Cs₄SrCd₃F₁₂ (P-3, No. 147) / ML-r²SCAN+rVV10 / distance to the next valence band 0.00 eV
Ba₃Sr₃W₂O₁₂ (Cm, No. 8), T = 300 K / ML-r2SCAN / median lifetime (heat carriers) 4 ps
TaTiPtN (Cmcm, No. 63) / ML-r2SCAN / interband ε2 (1.25 eV) 33
IrAl₂Zn₄ (I4/mmm, No. 139) / ML-r2SCAN / interband ε2 (1.5 eV) 16
O-terminated PtCoO₂(01−11) with a Ce(001) overlayer / ML-r²SCAN+rVV10 (remark: this method failed a lab check) / work of adhesion (at most twice the metal's surface energy) 2.9 J/m²
Mo4MgAlC2 (P-6m2) / ML-r2SCAN / density 7.0 g/cm³
Th₂Al₆Ge₃Pt₂₇ (C2/m, No. 12) / ML-r2SCAN / interband ε2 (0.75 eV) 47
Bi₂O₂(SO₄) (C2/c, No. 15), bromine at the oxygen position (Br_O) / ML-r²SCAN with HSE06 band edges (remark: further charges may be stable) / transition level below conduction band (+1/0) 0.7 eV